Surrogate-model predictions

When hexagonal TiB2 (0001) on top of PbFCl-type CaHBr (001) is calculated with ML-predicted r2SCAN+rVV10 (remark: this method failed a lab check: work of separation), the work of separation per unit area is 0.6 J m-2.
We ran ML-predicted r2SCAN+rVV10 on cubic Nb3Al2C (100) on top of tetragonal Hf3Te2 (001) and found that its work of separation per unit area is 1.27 J m-2.
We ran ML-predicted r2SCAN+rVV10 on Pm-3m TiRu(100) on I41/a ZrGeO4(001) (remark: this method failed a lab check: work of separation) and found that its work of separation per unit area is 3.46 J m-2.
When hexagonal SrAg5 (10-10) on top of TiO2 (101) (I41/amd) is calculated with ML-predicted r2SCAN+rVV10 (remark: this method failed a lab check: work of separation), the work of separation per unit area is 1.35 J m-2.
When Pm-3m CuAu3(100) on Pnma IrGe(001) is calculated with ML-predicted r2SCAN+rVV10, the work of separation per unit area is 2.71 J m-2.
We ran ML-predicted r2SCAN+rVV10 on Pm-3m PdCu3(100) on Fm-3m ThN(111) and found that its work of separation per unit area is 3.69 J m-2.
We ran ML-predicted r2SCAN+rVV10 on I-4 ZnAl2Se4(001) on Ia-3 Pr2O3(100) and found that its work of separation per unit area is 1.56 J m-2.
We ran ML-predicted r2SCAN+rVV10 on antiperovskite Ti3InN (111) on top of B2 HoMg (110) and found that its work of separation per unit area is 2.72 J m-2.